Surrogate-model predictions for possibly hypothetical materials (not calculations).

formula & space group & functional & estimated band gap [eV] \\
\hline
HfMnIr$_2$ & P4/mmm, tetragonal & ML-r2SCAN & 0.0 \\
AgTe & P6$_3$/mmc, hexagonal & ML-r2SCAN & 0.0 \\